Estimates, from a fitted model

Columns: ML-estimated band gap [eV]; ML-estimated Debye temperature θ_D [kelvins]; ML-estimated thermal expansion coefficient α [10⁻⁶ K⁻¹]; ML-estimated total thermal conductivity [W/m·K]
CsHf0.4W1.6O6 (No. 227) | 3.52 284 11 1.35
LaNa2Br2S7 (No. 14) | 2.44 205 23 0.78
SrY4Se7 | 2.03 250 12 1.43
Bi2NiO4 | 2.48 252 12 2.00
Fe1.97Cu0.03O3 | 2.20 577 10 10.4
AgInZn2Se4 | 1.42 219 7.1 1.80
Cu2GeSe2.3S0.7 (No. 44) | 1.06 261 10 1.41
Li2Si3Pb3O9F2 | 4.49 335 13 1.43
Ni0.06In0.96Se0.04As0.94 | 0.76 230 8 3.54
Cs3Rh0.88Sb1.12Br9 | 1.72 123 38 0.298
EuAg2SnSe4 | 1.53 158 13 0.53
Sr8.98Ba0.02Zn4Cu2O14 | 3.05 375 12 1.60
CsK2P0.04Sb0.96 | 1.07 150 39 0.59
F2 | 6.13 157 44 2.33
Ta0.4Nb0.6O2 | 0.46 529 4.2 2.76
Zn0.99Al0.01S (P63mc) | 3.71 343 6.6 15.0